Estimates, from a fitted model

Columns: ML-estimated highest optical phonon frequency [cm⁻¹]; ML-estimated enthalpy of formation ΔH_f [eV/atom]; ML-estimated bulk modulus [GPa]; ML-estimated volume per atom [Å³/atom]; ML-estimated total thermal conductivity [W/(m K)]
Pnma DyFeS₃ 361, -1.45, 80, 19.06, 1.7
Hg₀.₆Zn₀.₄Te 183, -0.32, 44, 31.2, 1.0
Rb₂ZnSiO₄ 957, -2.48, 62, 16.05, 1.7
Fddd NaPF₂ 618, -2.21, 23, 15.95, 2.3
P4/mmm Cl4PdRb2 328, -1.65, 14, 32.1, 1.1
LaH 674, -0.58, 51, 20.3, 27
PrTeBr 177, -1.93, 40, 31.9, 1.0
Cmce I₀.₉₆Br₀.₀₄ 202, -0.04, 9, 43.0, 0.66